Formula & Symmetry & Theory & Predicted E$_{g}$ [eV] \\
\hline
CsHg2AlS4 & I222 & ML-HSE06 & 2.96 \\